Read every value below as a machine-learned estimate of what the stated method would give, not as a calculation or measurement. Some random noise has been added.

Using ML-estimated HSE06, we find that the binding energy (cost of moving the two defects far apart, all species neutral) for one H atom in an interstitial position adjacent to an interstitial Co atom in zinc-blende CdTe is 2.2 eV.
The ML-estimated HSE06 neutral-state binding energy for 3C-SiC with a single Bi atom replacing C sitting right next to one Co atom in place of a host Si atom is 3.66 eV.
Going by ML-estimated HSE06, the neutral-pair binding energy (positive when the pair is more stable than its separate neutral parts) for the 1NN complex of a single P atom replacing Zn with an extra S atom between lattice sites in ZnO (P63mc) should be 3.2 eV.
In ML-estimated HSE06, the pair binding energy (energy of the isolated neutral defects minus that of the neutral pair) associated with a defect pair in anatase TiO2 with Br at a site normally held by O next to Pd at a site normally held by Ti is 3.71 eV.
For the Si_O substitutional defect paired with W at an interstitial site at nearest-neighbour distance in Al2O3 (R-3c) (remark: all defects neutral), the defect-pair binding energy expected from ML-estimated HSE06 is 5.6 eV.
For a single Cl atom replacing As with one Se atom in place of a host As atom as its nearest neighbour in InGaAs2 (P-4m2) (remark: all defects neutral), we find the ML-estimated HSE06 pair binding energy to be 0.13 eV.
The ML-estimated HSE06 result for the pair binding energy (neutral charge states, negative if unbound) of the Cd-on-Al substitution next to the Al vacancy in θ-Al2O3 is 2.14 eV.
System: the 1NN complex of interstitial C with the Ag_Ti substitutional defect in rutile TiO2; functional: ML-estimated HSE06; binding energy (cost of moving the two defects far apart, all species neutral): 3.31 eV.
With the ML-estimated HSE06 functional, the defect-pair binding energy (all species neutral, positive for attraction) for interstitial Zr and Nb substituting for Y on neighbouring sites in bixbyite Y2O3 works out to 1.6 eV.
Going by ML-estimated HSE06, the complex binding energy (sum of the two neutral formation energies minus that of the neutral pair) for WS2 (P63/mmc) containing Te on the S sublattice and Ga on the W sublattice as nearest neighbours should be 0.2 eV.
The short answer is that the ML-estimated HSE06 defect-pair binding energy (all species neutral, positive for attraction) for the first-neighbour pair formed by the Au_Hf substitutional defect and one Ru atom in an interstitial position in monoclinic HfO2 is 5.1 eV.
With ML-estimated HSE06, the binding energy (energy released when two neutral defects form a neutral pair) for Ga2O3 containing the As-on-O substitution and Sn at a site normally held by Ga as nearest neighbours is about 1.25 eV.
For a system consisting of the 1NN complex of Be at a site normally held by Zn with an interstitial Cr atom in ZnO, the ML-estimated HSE06 association energy (energy released on pairing, with all species neutral) is 1.1 eV.
The neutral-pair binding energy for the C_O substitutional defect and an interstitial Mo atom side by side in bixbyite Y2O3, according to ML-estimated HSE06, is 5.6 eV.
The value we adopt for the ML-estimated HSE06 complex binding energy (sum of the two neutral formation energies minus that of the neutral pair) of Sb substituting for O as a nearest neighbour of a single Zn interstitial in MgO (Fm-3m) is 6.2 eV.
The ML-estimated HSE06 result for the binding energy (energy released when two neutral defects form a neutral pair) of the 1NN complex of Cd on the B sublattice with As substituting for N in BN (F-43m) is -0.1 eV.
For a system consisting of the nearest-neighbour pair of Zr substituting for B and Ta substituting for B in BAs, the ML-estimated HSE06 binding energy (energy released when two neutral defects form a neutral pair) is 1.6 eV.
For the Cu_W substitutional defect paired with one P atom in place of a host S atom at nearest-neighbour distance in WS2 (P63/mmc), the binding energy (energy released when two neutral defects form a neutral pair) expected from ML-estimated HSE06 is 0.92 eV.
